the ZnO/In₀.₀₆₂₅Al₀.₆₂₅Ga₀.₃₁₂₅N interface, (0001) orientation, at the in-plane lattice constant of GaN was studied in ML-HSE06 + spin-orbit coupling (remark: this method failed a lab check), where its conduction band lineup (In₀.₀₆₂₅Al₀.₆₂₅Ga₀.₃₁₂₅N measured from ZnO) equals 0.91 eV. Within ML-HSE06 + spin-orbit coupling, the In₀.₄₃₇₅Ga₀.₅₆₂₅As₀.₀₆₂₅P₀.₉₃₇₅/AlₓGa₁₋ₓP (x = 0.5) interface, (001) orientation, at the in-plane lattice constant of GaAs (remark: this method failed a lab check) is found to have a conduction band lineup (Al₀.₅Ga₀.₅P measured from In₀.₄₃₇₅Ga₀.₅₆₂₅As₀.₀₆₂₅P₀.₉₃₇₅) of -0.25 eV. Zn0.0625Cd0.9375Te/Zn0.1875Cd0.8125Te on CdTe(001) was studied in ML-HSE06 + spin-orbit coupling (remark: this method failed a lab check), where its conduction band lineup (Zn₀.₁₈₇₅Cd₀.₈₁₂₅Te measured from Zn₀.₀₆₂₅Cd₀.₉₃₇₅Te) equals 0.04 eV. In0.625Ga0.375As/Al0.4375Ga0.5625As on GaAs(001) was studied in ML-HSE06 + spin-orbit coupling (remark: this method failed a lab check), where its conduction band lineup (Al₀.₄₃₇₅Ga₀.₅₆₂₅As measured from In₀.₆₂₅Ga₀.₃₇₅As) equals 0.85 eV. the GaAs/In₀.₅Ga₀.₅As₀.₀₆₂₅P₀.₉₃₇₅ interface, (110) orientation, at the in-plane lattice constant of GaAs was studied in ML-HSE06 + spin-orbit coupling (remark: this method failed a lab check), where its conduction band lineup (In₀.₅Ga₀.₅As₀.₀₆₂₅P₀.₉₃₇₅ measured from GaAs) equals 0.15 eV. Within ML-HSE06 + spin-orbit coupling, In0.3125Ga0.6875As/In0.25Al0.25Ga0.5As0.9375Sb0.0625 on GaAs(001) (remark: this method failed a lab check) is found to have a conduction band lineup (In₀.₂₅Al₀.₂₅Ga₀.₅As₀.₉₃₇₅Sb₀.₀₆₂₅ measured from In₀.₃₁₂₅Ga₀.₆₈₇₅As) of 0.32 eV. Within ML-HSE06 + spin-orbit coupling, the GaAs/In₀.₁₈₇₅Ga₀.₈₁₂₅As₀.₇₅Sb₀.₂₅ interface, (001) orientation, at the in-plane lattice constant of Al₀.₅Ga₀.₅Sb (remark: this method failed a lab check) is found to have a conduction band lineup (In₀.₁₈₇₅Ga₀.₈₁₂₅As₀.₇₅Sb₀.₂₅ measured from GaAs) of 0.06 eV. the Hg₀.₆₂₅Cd₀.₃₇₅Se₀.₁₂₅Te₀.₈₇₅/MgTe interface, (110) orientation, at the in-plane lattice constant of CdTe was studied in ML-HSE06 + spin-orbit coupling (remark: this method failed a lab check), where its conduction band lineup (MgTe measured from Hg₀.₆₂₅Cd₀.₃₇₅Se₀.₁₂₅Te₀.₈₇₅) equals 1.72 eV. Within ML-HSE06 + spin-orbit coupling, the InₓGa₁₋ₓAs (x = 0.75)/InₓGa₁₋ₓAs (x = 0.25) interface, (110) orientation, at the in-plane lattice constant of InP (remark: this method failed a lab check) is found to have a conduction band lineup (In₀.₂₅Ga₀.₇₅As measured from In₀.₇₅Ga₀.₂₅As) of 0.02 eV. the ZnO/AlₓGa₁₋ₓN (x = 0.25) interface, (10−10) orientation, at the in-plane lattice constant of GaN was studied in ML-HSE06 + spin-orbit coupling (remark: this method failed a lab check), where its conduction band lineup (Al₀.₂₅Ga₀.₇₅N measured from ZnO) equals 0.60 eV. the GaSb/In₀.₂₅Al₀.₁₈₇₅Ga₀.₅₆₂₅As₀.₂₅Sb₀.₇₅ interface, (001) orientation, at the in-plane lattice constant of GaSb was studied in ML-HSE06 + spin-orbit coupling (remark: this method failed a lab check), where its conduction band lineup (In₀.₂₅Al₀.₁₈₇₅Ga₀.₅₆₂₅As₀.₂₅Sb₀.₇₅ measured from GaSb) equals -0.15 eV. the Si₁₋ₓGeₓ (x = 0.25)/In₀.₃₇₅Al₀.₆₂₅As₀.₅P₀.₅ interface, (001) orientation, at the in-plane lattice constant of Ge was studied in ML-HSE06 + spin-orbit coupling (remark: this method failed a lab check), where its conduction band lineup (In₀.₃₇₅Al₀.₆₂₅As₀.₅P₀.₅ measured from Si₀.₇₅Ge₀.₂₅) equals 0.60 eV. Within ML-HSE06 + spin-orbit coupling, the Si₁₋ₓGeₓ (x = 0.9375)/Si₁₋ₓGeₓ (x = 0.75) interface, (001) orientation, at the in-plane lattice constant of Si₀.₅Ge₀.₅ (remark: this method failed a lab check) is found to have a conduction band lineup (Si₀.₂₅Ge₀.₇₅ measured from Si₀.₀₆₂₅Ge₀.₉₃₇₅) of -0.07 eV. Within ML-HSE06 + spin-orbit coupling, the In₀.₆₂₅Al₀.₂₅Ga₀.₁₂₅As/In₀.₈₁₂₅Al₀.₁₈₇₅As₀.₇₅P₀.₂₅ interface, (001) orientation, at the in-plane lattice constant of GaSb (remark: this method failed a lab check) is found to have a conduction band lineup (In₀.₈₁₂₅Al₀.₁₈₇₅As₀.₇₅P₀.₂₅ measured from In₀.₆₂₅Al₀.₂₅Ga₀.₁₂₅As) of 0.04 eV. Within ML-HSE06 + spin-orbit coupling, the InAs₁₋ₓPₓ (x = 0.875)/InₓGa₁₋ₓAs (x = 0.625) interface, (001) orientation, at the in-plane lattice constant of InSb (remark: this method failed a lab check) is found to have a conduction band lineup (In₀.₆₂₅Ga₀.₃₇₅As measured from InAs₀.₁₂₅P₀.₈₇₅) of -0.35 eV. the In₀.₇₅Al₀.₂₅As₀.₄₃₇₅P₀.₅₆₂₅/ZnS₀.₄₃₇₅Se₀.₁₈₇₅Te₀.₃₇₅ interface, (110) orientation, at the in-plane lattice constant of InP was studied in ML-HSE06 + spin-orbit coupling (remark: this method failed a lab check), where its conduction band lineup (ZnS₀.₄₃₇₅Se₀.₁₈₇₅Te₀.₃₇₅ measured from In₀.₇₅Al₀.₂₅As₀.₄₃₇₅P₀.₅₆₂₅) equals 0.18 eV. Within ML-HSE06 + spin-orbit coupling, In0.125Al0.25Ga0.625P/In0.25Al0.75As0.8125P0.1875 on GaAs(001) (remark: this method failed a lab check) is found to have a conduction band lineup (In₀.₂₅Al₀.₇₅As₀.₈₁₂₅P₀.₁₈₇₅ measured from In₀.₁₂₅Al₀.₂₅Ga₀.₆₂₅P) of 0.09 eV. Within ML-HSE06 + spin-orbit coupling, GaAs0.4375P0.5625/Al0.0625Ga0.9375As on AlAs(001) (remark: this method failed a lab check) is found to have a conduction band lineup (Al₀.₀₆₂₅Ga₀.₉₃₇₅As measured from GaAs₀.₄₃₇₅P₀.₅₆₂₅) of -0.23 eV. Within ML-HSE06 + spin-orbit coupling, the Si₁₋ₓGeₓ (x = 0.78125)/Si₀.₆₈₇₅Ge₀.₁₈₇₅Sn₀.₁₂₅ interface, (110) orientation, at the in-plane lattice constant of Si₀.₇₈₁₂₅Ge₀.₂₁₈₇₅ (remark: this method failed a lab check) is found to have a conduction band lineup (Si₀.₆₈₇₅Ge₀.₁₈₇₅Sn₀.₁₂₅ measured from Si₀.₂₁₈₇₅Ge₀.₇₈₁₂₅) of -0.30 eV. the MgSe₁₋ₓTeₓ (x = 0.875)/CdSe₁₋ₓTeₓ (x = 0.1875) interface, (001) orientation, at the in-plane lattice constant of CdTe was studied in ML-HSE06 + spin-orbit coupling (remark: this method failed a lab check), where its conduction band lineup (CdSe₀.₈₁₂₅Te₀.₁₈₇₅ measured from MgSe₀.₁₂₅Te₀.₈₇₅) equals -1.50 eV. Within ML-HSE06 + spin-orbit coupling, Zn0.5625Mg0.4375S0.375Te0.625/InAs0.75Sb0.25 on GaSb(001) (remark: this method failed a lab check) is found to have a conduction band lineup (InAs₀.₇₅Sb₀.₂₅ measured from Zn₀.₅₆₂₅Mg₀.₄₃₇₅S₀.₃₇₅Te₀.₆₂₅) of -1.23 eV. the In₀.₅Ga₀.₅As₀.₀₆₂₅Sb₀.₉₃₇₅/Cd₀.₁₂₅Mg₀.₈₇₅S₀.₄₃₇₅Se₀.₅₆₂₅ interface, (001) orientation, at the in-plane lattice constant of In₀.₁₂₅Al₀.₈₇₅Sb was studied in ML-HSE06 + spin-orbit coupling (remark: this method failed a lab check), where its conduction band lineup (Cd₀.₁₂₅Mg₀.₈₇₅S₀.₄₃₇₅Se₀.₅₆₂₅ measured from In₀.₅Ga₀.₅As₀.₀₆₂₅Sb₀.₉₃₇₅) equals 0.43 eV. the In₀.₃₇₅Ga₀.₆₂₅As₀.₈₇₅Sb₀.₁₂₅/GaAs₁₋ₓSbₓ (x = 0.875) interface, (001) orientation, at the in-plane lattice constant of InP was studied in ML-HSE06 + spin-orbit coupling (remark: this method failed a lab check), where its conduction band lineup (GaAs₀.₁₂₅Sb₀.₈₇₅ measured from In₀.₃₇₅Ga₀.₆₂₅As₀.₈₇₅Sb₀.₁₂₅) equals 0.73 eV. the In₀.₀₆₂₅Al₀.₅₆₂₅Ga₀.₃₇₅As/Al₀.₁₂₅Ga₀.₈₇₅As₀.₉₃₇₅P₀.₀₆₂₅ interface, (001) orientation, at the in-plane lattice constant of GaAs was studied in ML-HSE06 + spin-orbit coupling (remark: this method failed a lab check), where its conduction band lineup (Al₀.₁₂₅Ga₀.₈₇₅As₀.₉₃₇₅P₀.₀₆₂₅ measured from In₀.₀₆₂₅Al₀.₅₆₂₅Ga₀.₃₇₅As) equals -0.21 eV.